Task: estimate the ML-r2SCAN with HSE06's shift result for amorphous lanthanum yttrium oxide (Y/(La+Y) = 0.4) (remark: a learned potential made the glass; this method failed a lab check).
Answer: predicted Tauc gap energy ET 5.00 eV

Task: estimate the ML-r2SCAN with HSE06's shift result for amorphous Ge43P12Si9S36 (remark: a learned potential made the glass; this method failed a lab check).
Answer: predicted Tauc gap energy ET 0.75 eV

Q: What does ML-r2SCAN with HSE06's shift give for amorphous TePbOx (Te:Pb = 66:34) (remark: a learned potential made the glass; this method failed a lab check)?
A: The predicted Tauc gap energy ET is 3.54 eV.

Q: What does ML-r2SCAN with HSE06's shift give for amorphous Ge55P38Te7 (remark: a learned potential made the glass; this method failed a lab check)?
A: The predicted Tauc gap energy ET is 0.48 eV.

Q: What does ML-r2SCAN with HSE06's shift give for amorphous Ge–Sb–Te–Se (12 at.% Ge, 47 at.% Sb, 8 at.% Te and 33 at.% Se) (remark: a learned potential made the glass; this method failed a lab check)?
A: The predicted Tauc gap energy ET is 0.53 eV.

Q: What does ML-r2SCAN with HSE06's shift give for amorphous Pt87Nb13 oxide (remark: a learned potential made the glass; this method failed a lab check)?
A: The predicted Tauc gap energy ET is 3.58 eV.

Q: What does ML-r2SCAN with HSE06's shift give for amorphous ZrHfLaOx (Zr:Hf:La = 56:32:12) (remark: a learned potential made the glass; this method failed a lab check)?
A: The predicted Tauc gap energy ET is 5.21 eV.

Q: What does ML-r2SCAN with HSE06's shift give for amorphous Ta–Te (32 at.% Ta and 68 at.% Te) (remark: a learned potential made the glass; this method failed a lab check)?
A: The predicted Tauc gap energy ET is 1.36 eV.

Q: What does ML-r2SCAN with HSE06's shift give for amorphous Ta43Ge24W19Ti14 oxide (remark: a learned potential made the glass; this method failed a lab check)?
A: The predicted Tauc gap energy ET is 4.31 eV.

Task: estimate the ML-r2SCAN with HSE06's shift result for amorphous SiBCaOx (Si:B:Ca = 69:21:10) (remark: a learned potential made the glass; this method failed a lab check).
Answer: predicted Tauc gap energy ET 7.29 eV

Task: estimate the ML-r2SCAN with HSE06's shift result for amorphous AlZrTeOx (Al:Zr:Te = 59:29:12) (remark: a learned potential made the glass; this method failed a lab check).
Answer: predicted Tauc gap energy ET 4.66 eV

Task: estimate the ML-r2SCAN with HSE06's shift result for amorphous B-Sr-Si-O-N (cation ratio B:Sr:Si = 42:31:27, N/(N+O) = 0.42) (remark: a learned potential made the glass; this method failed a lab check).
Answer: predicted Tauc gap energy ET 4.79 eV

Task: estimate the ML-r2SCAN with HSE06's shift result for amorphous TaGeLaOx (Ta:Ge:La = 44:36:20) (remark: a learned potential made the glass; this method failed a lab check).
Answer: predicted Tauc gap energy ET 5.04 eV

Q: What does ML-r2SCAN with HSE06's shift give for amorphous Zr73Ba22Au5 oxide (remark: a learned potential made the glass; this method failed a lab check)?
A: The predicted Tauc gap energy ET is 4.82 eV.

Task: estimate the ML-r2SCAN with HSE06's shift result for amorphous Ta–Sb–Se (28 at.% Ta, 25 at.% Sb and 47 at.% Se) (remark: a learned potential made the glass; this method failed a lab check).
Answer: predicted Tauc gap energy ET 1.56 eV

Q: What does ML-r2SCAN with HSE06's shift give for amorphous La55Hf23Mg22 oxide (remark: a learned potential made the glass; this method failed a lab check)?
A: The predicted Tauc gap energy ET is 5.27 eV.